Approximate values from a learned model for possibly hypothetical materials (not first-principles results)

We ran ML-r²SCAN on magnesium gallium nitride (Mg<sub>6</sub>Ga<sub>2</sub>N) (No. 225) (remark: without LO-TO splitting) and found that its highest zone-center phonon is 460 cm-1.

When the Ir-Au compound Ir<sub>2</sub>Au<sub>3</sub> (No. 166) is calculated with ML-r²SCAN (remark: without LO-TO splitting), the highest zone-center phonon is 190 cm-1.